Surrogate-model predictions

{"compound": "Cmc21 WP2(021) on P6222 NbSi2(10-10)", "method": "ML-r2SCAN+rVV10", "work of separation [J/m²]": 2.8}
{"compound": "Pm-3m TiRe(111) on I4/mmm Ba4Sb2O(001)", "method": "ML-r2SCAN+rVV10", "remark": "this method failed a lab check: work of separation", "work of separation [J/m²]": 1.7}